Surrogate-model predictions

ML-estimated r2SCAN+rVV10 run on Na(110) on IrO2(101) (rutile structure) (remark: this method has passed no lab check, and failed one on pairs that react) finished: work of separation = 2.2 J/m²
ML-estimated r2SCAN+rVV10 run on HgIn (01-12) (R-3m) with a Mg (10-10) (P63/mmc) overlayer finished: work of separation = 1.3 J/m²
ML-estimated r2SCAN+rVV10 run on CoSn (10-10) (P6/mmm) with a MgPd (110) (Pm-3m) overlayer finished: work of separation = 2.4 J/m²
ML-estimated r2SCAN+rVV10 run on CdTe (111)A (F-43m) with a SrPd2 (111) (Fd-3m) overlayer (remark: this method failed a lab check: work of separation) finished: work of separation = 1.4 J/m²
ML-estimated r2SCAN+rVV10 run on TmTl (111) (Pm-3m) with a HfRu (111) (Pm-3m) overlayer finished: work of separation = 3.4 J/m²
ML-estimated r2SCAN+rVV10 run on WN (10-10) (P-6m2) with a Nb3Si (100) (P42/n) overlayer finished: work of separation = 2.8 J/m²
ML-estimated r2SCAN+rVV10 run on ZnV2O6 (001) (C2/m) with a Zn (0001) (P63/mmc) overlayer (remark: this method failed a lab check: work of separation) finished: work of separation = 0.5 J/m²
ML-estimated r2SCAN+rVV10 run on MgSe (100) (Fm-3m) with a Zr3Te (110) (I-4) overlayer (remark: this method failed a lab check: work of separation) finished: work of separation = 1.7 J/m²
ML-estimated r2SCAN+rVV10 run on Ti6Ge5 (110) (Ibam) with a CoPt (100) (P4/mmm) overlayer finished: work of separation = 4.4 J/m²
ML-estimated r2SCAN+rVV10 run on LaCuOS (101) (P4/nmm) with a RuO2 (100) (P42/mnm) overlayer (remark: this method failed a lab check: work of separation) finished: work of separation = 1.8 J/m²
ML-estimated r2SCAN+rVV10 run on I4/mmm PbF4(001) on Fm-3m Tl2PtCl6(100) finished: work of separation = 0.2 J/m²
ML-estimated r2SCAN+rVV10 run on Co2Al9 (001) (P21/c) with a Mo (100) (Im-3m) overlayer finished: work of separation = 4.8 J/m²